Surrogate-model predictions

[ML-r²SCAN+rVV10 with HSE06 band edges] KBr(110) [Fm-3m] on top of RbLaO₂(10-14) [R-3m]: ΔE_v (KBr relative to RbLaO₂) = -1.52 eV